# Learned estimates of DFT results for known or invented materials (not calculations)

We ran ML-r²SCAN+rVV10 with HSE06 band edges on SnS₂ monolayer in contact with Zn (0001) (remark: this method failed a lab check) and found that its electron Schottky barrier is 0.16 eV.
We ran ML-r²SCAN+rVV10 with HSE06 band edges on arsenene monolayer in contact with Os (0001) (remark: this method failed a lab check) and found that its electron Schottky barrier is 0.86 eV.
We ran ML-r²SCAN+rVV10 with HSE06 band edges on MoSSe monolayer (S side down) in contact with Rh (100) (remark: this method failed a lab check) and found that its electron Schottky barrier is 0.75 eV.
When SnS₂ monolayer in contact with IrO₂ (110) is calculated with ML-r²SCAN+rVV10 with HSE06 band edges (remark: this method failed a lab check), the electron Schottky barrier is 0.91 eV.
We ran ML-r²SCAN+rVV10 with HSE06 band edges on PdS₂ monolayer in contact with TaN (100) (remark: this method failed a lab check) and found that its electron Schottky barrier is 0.97 eV.
We ran ML-r²SCAN+rVV10 with HSE06 band edges on SnSe₂ monolayer in contact with Cu (111) (remark: this method failed a lab check) and found that its electron Schottky barrier is 0.02 eV.
We ran ML-r²SCAN+rVV10 with HSE06 band edges on ZrS₃ monolayer in contact with Zn (0001) (remark: this method failed a lab check) and found that its electron Schottky barrier is 0.09 eV.
When MoSe₂ monolayer in contact with ZrN (100) is calculated with ML-r²SCAN+rVV10 with HSE06 band edges (remark: this method failed a lab check), the electron Schottky barrier is 0.33 eV.
When PdSe₂ monolayer in contact with Td-WTe₂ is calculated with ML-r²SCAN+rVV10 with HSE06 band edges (remark: this method failed a lab check), the electron Schottky barrier is 1.09 eV.
When BiOBr monolayer in contact with RhTe₂ is calculated with ML-r²SCAN+rVV10 with HSE06 band edges (remark: this method failed a lab check), the electron Schottky barrier is 0.23 eV.
We ran ML-r²SCAN+rVV10 with HSE06 band edges on Sb₂Te₃ monolayer in contact with Ta₂Se (remark: this method failed a lab check) and found that its electron Schottky barrier is -0.25 eV.
We ran ML-r²SCAN+rVV10 with HSE06 band edges on GeS monolayer in contact with Ni (111) (remark: this method failed a lab check) and found that its electron Schottky barrier is 0.93 eV.
When PtSe₂ monolayer in contact with Cr (110) is calculated with ML-r²SCAN+rVV10 with HSE06 band edges (remark: this method failed a lab check), the electron Schottky barrier is 1.24 eV.
We ran ML-r²SCAN+rVV10 with HSE06 band edges on PdSe₂ monolayer in contact with Pt (111) (remark: this method failed a lab check) and found that its electron Schottky barrier is 1.05 eV.
When BiOI monolayer in contact with 1T-TaSe₂ is calculated with ML-r²SCAN+rVV10 with HSE06 band edges (remark: this method failed a lab check), the electron Schottky barrier is 0.20 eV.
We ran ML-r²SCAN+rVV10 with HSE06 band edges on monolayer PtSe2 on Os(10-10) (remark: this method failed a lab check) and found that its electron Schottky barrier is 1.30 eV.
When monolayer WSSe (Se side down) on Ni(100) is calculated with ML-r²SCAN+rVV10 with HSE06 band edges (remark: this method failed a lab check), the electron Schottky barrier is 0.98 eV.
When ZrS₂ monolayer in contact with VN (100) is calculated with ML-r²SCAN+rVV10 with HSE06 band edges (remark: this method failed a lab check), the electron Schottky barrier is 0.31 eV.
When monolayer WSSe (Se side down) on In(101) is calculated with ML-r²SCAN+rVV10 with HSE06 band edges (remark: this method failed a lab check), the electron Schottky barrier is 0.70 eV.
We ran ML-r²SCAN+rVV10 with HSE06 band edges on WSi₂N₄ monolayer in contact with Mo (111) (remark: this method failed a lab check) and found that its electron Schottky barrier is 0.26 eV.
We ran ML-r²SCAN+rVV10 with HSE06 band edges on PdSe₂ monolayer in contact with NiSi₂ (110) (remark: this method failed a lab check) and found that its electron Schottky barrier is 0.96 eV.
We ran ML-r²SCAN+rVV10 with HSE06 band edges on HfSe₂ monolayer in contact with WSi₂ (110) (remark: this method failed a lab check) and found that its electron Schottky barrier is 0.24 eV.
When ZrNCl monolayer in contact with 1T-TaSe₂ is calculated with ML-r²SCAN+rVV10 with HSE06 band edges (remark: this method failed a lab check), the electron Schottky barrier is 0.43 eV.
We ran ML-r²SCAN+rVV10 with HSE06 band edges on BiOBr monolayer in contact with HfSiS (remark: this method failed a lab check) and found that its electron Schottky barrier is -0.07 eV.